## tetragonal NbScGe in #129
ML-r2SCAN results
estimated band gap: 0.00 eV

## orthorhombic RbH2PO2 in #62
ML-r2SCAN results
estimated band gap: 5.92 eV

## Ba4Pd4Se3O in R-3m
ML-r2SCAN results
estimated band gap: 0.06 eV

## orthorhombic Ru4SnCo4Ti3ZrMg3 in #65
ML-r2SCAN+rVV10 results
estimated band gap: 0.00 eV